## Pd5Bi3 (space group Cmcm, no. 63)
ML-DFT (r2SCAN) results
enthalpy of formation: -0.2 eV/atom

## Ba4CrTiV2O12 (space group Cmmm, no. 65)
ML-r²SCAN+U results
remark: without LO-TO splitting
maximum zone-center phonon frequency (no LO-TO splitting): 767 1/cm

## non-crystalline Hf–Al–Zr–O–N (24.6 at.% Hf, 8.3 at.% Al, 4.9 at.% Zr, 43.5 at.% O and 18.7 at.% N)
ML-r²SCAN+rVV10 results
remark: a learned potential made the glass
formation energy: -3.0 eV/atom

## Ba5Bi2Te2S6 (space group P-3m1, no. 164)
ML-r²SCAN and r²SCAN+rVV10 results
static k value: 27

## a-Si₀.₁₆Sb₀.₂₇S₀.₅₇
ML-hybrid DFT (HSE06) results
remark: a learned potential made the glass
predicted electronic gap not counting tail states: 2.5 eV

## Ba7HfFe7BN14 (space group P2_1/c, no. 14), N antisite on the Fe site
ML-r²SCAN with HSE06 band edges results
remark: further charges may be stable
acceptor level (0/−1) above Ev: 1.3 eV

## Ti2Ni2Rh (space group P4/mbm, no. 127), Ni_Rh–Rh_Ni double antisite, charge: 0
ML-DFT (r2SCAN) results
site-exchange energy for two neighboring atoms: 0.3 eV

## amorphous SiO2/HfO2 stack with a layer of cerium oxide at a cation areal density of 3.6×10¹⁴ cm⁻²
ML-DFT (r2SCAN) results
remark: a learned potential made the glass; this method failed a lab check; the HfO2 is largely crystalline
threshold voltage shift: -0.49 V